Surrogate-model predictions

Calculations on interstitial Li next to interstitial Na in HfO2 in Pca21 with ML-estimated HSE06 yield an E<sub>bind</sub> (energy released on pairing) for (Li<sub>i</sub>-Na<sub>i</sub>)<sup>••</sup> formed from Li<sub>i</sub><sup>•</sup> + Na<sub>i</sub><sup>•</sup> of -0.03 eV.
With ML-predicted r²SCAN, we obtain for the Cd–vacancy pair moving on the Si sublattice in 4H-SiC (singly negative) a migration barrier of 3.57 eV.
Calculations on vanadium in an interstitial position complexed with a substitutional Pd atom in Si-I with surrogate HSE06 yield an E<sub>bind</sub> (energy released on pairing) for (Pd<sub>Si</sub>-vanadium<sub>i</sub>)′ formed from Pd<sub>Si</sub>′ + vanadium<sub>i</sub><sup>×</sup> of 1.51 eV.
Calculations on a Ni–Ga defect pair (Ni<sub>i</sub>–Ga<sub>Al</sub>) in theta-Al<sub>2</sub>O<sub>3</sub> in No. 12 with ML-estimated HSE06 (remark: shallow levels aren't counted) yield a transition level ε(+/0) measured from the VBM of 3.57 eV.
With ML-HSE06, we obtain for vanadium in an interstitial position complexed with Hf at the Ga position in wurtzite GaN (remark: shallow levels aren't counted) a transition level ε(2+/+) measured from the VBM of 2.29 eV.
With surrogate HSE06, we obtain for Ca on Al's site next to interstitial N in wurtzite AlN in P63mc an E<sub>bind</sub> (energy released on pairing) for (Ca<sub>Al</sub>-N<sub>i</sub>)′′′′ formed from Ca<sub>Al</sub>′ + N<sub>i</sub>′′′ of -0.8 eV.
With estimated HSE06, we obtain for Mn on Zr's site next to interstitial Cr in monoclinic ZrO2 in P21/c (remark: shallow levels aren't counted) a transition level ε(2+/+) measured from the VBM of 1.62 eV.